Surrogate-model predictions

| formula | functional | remark | result |
|---|---|---|---|
| C2/m TaAs2(20-1) on Fm-3m Au(110) | ML-r²SCAN+rVV10 | - | ideal work of separation (W_sep) 1.86 J m⁻² |
| K-terminated KMgF3(001) (cubic perovskite type)–Ag(001) interface | ML-r²SCAN+rVV10 | this method failed a lab check: a work of adhesion's change between two substrates | separation work 0.3 J m⁻² |
| I4/mmm NbGa3(001) on R-3m Y2C(10-14) | ML-r²SCAN+rVV10 | - | ideal work of separation (W_sep) 2.3 J m⁻² |
| face-centered cubic Al(100)/Cu3Au-type HfIr3(100) junction | ML-r²SCAN+rVV10 | - | ideal work of separation (W_sep) 6.78 J m⁻² |
| cubic TaC(100)/rhombohedral NaErS2(10-14) junction | ML-r²SCAN+rVV10 | this method failed a lab check: work of separation | ideal work of separation (W_sep) 0.7 J m⁻² |
| BeO(11−20) (wurtzite type)–Ag(001) interface | ML-r²SCAN+rVV10 | this method failed a lab check: a work of adhesion's change between two substrates | separation work 0.53 J m⁻² |
| cubic GaN(110)/orthorhombic Ca3SiO(100) junction | ML-r²SCAN+rVV10 | - | ideal work of separation (W_sep) 1.51 J m⁻² |
| Cmcm ZrSi(001) on I-4 Ti3Ge(101) | ML-r²SCAN+rVV10 | - | ideal work of separation (W_sep) 3.66 J m⁻² |
| tetragonal TiAl3(101)/monoclinic Pt3Si(11-1) junction | ML-r²SCAN+rVV10 | - | ideal work of separation (W_sep) 4.05 J m⁻² |
| orthorhombic TiSi(210)/hexagonal BaAgSb(10-10) junction | ML-r²SCAN+rVV10 | this method failed a lab check: work of separation | ideal work of separation (W_sep) 1.04 J m⁻² |
| tetragonal Mn2Au(001)/CrSi2-type TaGe2(10-10) junction | ML-r²SCAN+rVV10 | - | ideal work of separation (W_sep) 3.23 J m⁻² |
| cubic Rb2Te(111)/tetragonal AgAlS2(103) junction | ML-r²SCAN+rVV10 | - | ideal work of separation (W_sep) 0.52 J m⁻² |
| rhombohedral Ni3Se2(10-11)/orthorhombic Rb2P3(001) junction | ML-r²SCAN+rVV10 | this method failed a lab check: work of separation | ideal work of separation (W_sep) 0.38 J m⁻² |
| P42/mnm RuO2(101) on I4/mmm NbGa3(001) | ML-r²SCAN+rVV10 | - | ideal work of separation (W_sep) 2.53 J m⁻² |
| orthorhombic V3B4(112)/tetragonal Co2B(110) junction | ML-r²SCAN+rVV10 | - | ideal work of separation (W_sep) 5.37 J m⁻² |
| C2/m TiO(201) on I4/m Ti4O5(101) | ML-r²SCAN+rVV10 | - | ideal work of separation (W_sep) 2.54 J m⁻² |
| Fm-3m Ca(110) on P21/c Ag2SiS3(001) | ML-r²SCAN+rVV10 | this method failed a lab check: work of separation | ideal work of separation (W_sep) 1.9 J m⁻² |
| cubic AlP(110)/rhombohedral MgPdF6(01-12) junction | ML-r²SCAN+rVV10 | - | ideal work of separation (W_sep) 3.23 J m⁻² |
| CrB-type TaB(010)/NaCl-type TbN(100) junction | ML-r²SCAN+rVV10 | this method failed a lab check: work of separation | ideal work of separation (W_sep) 2.95 J m⁻² |
| Fm-3m SrSe(100) on F-43m CdSe(110) | ML-r²SCAN+rVV10 | - | ideal work of separation (W_sep) 0.36 J m⁻² |
| C2/m BaBiO3(010) on F-43m LiAlSi(110) | ML-r²SCAN+rVV10 | - | ideal work of separation (W_sep) 2.77 J m⁻² |
| orthorhombic NiGe(001)/hexagonal TaS2(0001) junction | ML-r²SCAN+rVV10 | - | ideal work of separation (W_sep) 1.09 J m⁻² |
| R-3m Ba3Nb2O8(01-12) on Immm CsO(011) | ML-r²SCAN+rVV10 | - | ideal work of separation (W_sep) 0.37 J m⁻² |
| TiSi2(001) (C49 structure)–Ce(111) interface | ML-r²SCAN+rVV10 | this method has passed no lab check, and failed one on pairs that react | separation work 2.73 J m⁻² |
| high-temperature hexagonal BaAl2O4(0001)/cubic RuTe2(111) junction | ML-r²SCAN+rVV10 | - | ideal work of separation (W_sep) 0.71 J m⁻² |
| cubic LaRh2(100)/C49 ZrSi2(001) junction | ML-r²SCAN+rVV10 | - | ideal work of separation (W_sep) 3.48 J m⁻² |
| Cmcm ZrSi(010) on P-62m TaN(10-10) | ML-r²SCAN+rVV10 | - | ideal work of separation (W_sep) 3.27 J m⁻² |
| Pnma GeSe(100) on R-3m MgCN2(11-20) | ML-r²SCAN+rVV10 | - | ideal work of separation (W_sep) 0.38 J m⁻² |
| cubic TaC(100)/hexagonal TiB2(0001) junction | ML-r²SCAN+rVV10 | - | ideal work of separation (W_sep) 4.69 J m⁻² |
| rhombohedral Ti2O3(01-12)/tetragonal InGaP2(100) [zincblende (110)] junction | ML-r²SCAN+rVV10 | this method failed a lab check: work of separation | ideal work of separation (W_sep) 0.77 J m⁻² |
| I4/mcm Nb5Si3(101) on R-3m B13C2(01-12) | ML-r²SCAN+rVV10 | - | ideal work of separation (W_sep) 4.77 J m⁻² |
| P4/mmm NbRu(101) on Fm-3m ZrO2(111) | ML-r²SCAN+rVV10 | this method failed a lab check: work of separation | ideal work of separation (W_sep) 2.16 J m⁻² |